At the ML-r2SCAN level, KPrGeSe4 [P21] shows an electronic permittivity by r2SCAN of 5.36. According to ML-r²SCAN+rVV10, amorphous Ge15Se17Te54Zn14 (remark: a learned potential made the glass) has a Young's modulus of 22.3 GPa. At the ML-r2SCAN level, ScIn5S9 [P63cm] (remark: without LO-TO splitting) shows a top optical phonon of 363 cm⁻¹. According to ML-r²SCAN+rVV10, monolayer HfSe2 on Tl(10-10) has a unrelaxed work of separation of 0.48 J/m². At the ML-r2SCAN level, the (10-10) surface of La2Mg6Sn [P-3m1] shows an adsorption energy of HCOO by r2SCAN of -3.56 eV. At the ML-r²SCAN+rVV10 level, the (101) surface plane of AuScSnS3 [Cmcm] shows an ionization potential of 5.28 eV. At the ML-r²SCAN+rVV10 level, monolayer α-In2Se3 (tetrahedral In down) on Y(0001) shows a unrelaxed work of separation of 5.78 J/m². At the ML-r2SCAN level, amorphous Al49Hf25Ba21La5 oxynitride with 22% N (remark: a learned potential made the glass) shows a static dielectric constant of 13.3. At the ML-r²SCAN, quasi-harmonic to first order level, Ag9Zn2Si2 [I-43m] shows a mean linear thermal expansion at 300 K by r2SCAN of 22.4 10⁻⁶/K. At the ML-r2SCAN level, Na3NbO4 [P4122] shows an energy of formation of -2.42 eV per atom. According to ML-r²SCAN+rVV10, Sc3Tl5In2F20 [C2/m] has an energy of formation of -3.17 eV per atom. According to ML-r²SCAN+rVV10, Cs2Li6Sb2Se [R-3m] has a bulk modulus of 20.8 GPa. According to ML-r²SCAN+rVV10, C49-structured TiSi2(111) covered by K(110) (remark: this method failed a lab check) has a work of separation of 1.01 J/m². At the ML-r2SCAN level, a ScNi/GaN(000-1) stack shows an interface energy of -0.18 J/m². At the ML-r²SCAN+rVV10 with HSE06 band edges level, ZrSiS/monolayer PbI2 (remark: this method failed a lab check) shows an electron barrier of 0.59 eV. According to ML-r²SCAN+rVV10, amorphous Si72Ba13Al10Zr5 oxide (remark: a learned potential made the glass) has a density of 2.93 g/cm³. According to ML-r²SCAN+rVV10, amorphous Ag29Se59Si12 (remark: a learned potential made the glass) has a Young's modulus of 28.6 GPa. According to ML-r²SCAN+rVV10, Ga8C [P-1] has a shear modulus of 32.1 GPa. According to ML-r2SCAN, LaScIrO6 [P-31c] has an electronic permittivity of 6.35. At the ML-r2SCAN level, a TiNi/β-Ga2O3(-201) stack shows an interface energy of -3.53 J/m². At the ML-r²SCANh level, PtGa2Se4 [I4/m] shows an energy of formation of -0.61 eV per atom. At the ML-r2SCAN level, PbMoS4 [I41/a] shows an electronic permittivity by r2SCAN of 10.7. According to ML-HSE06, Dy2Sc14SbAs15 [Cmm2] (remark: 4f levels left out) has an estimated band gap of 0.00 eV. According to ML-r2SCAN, GdC3O6 [C2/c] has a shear modulus of 27.5 GPa.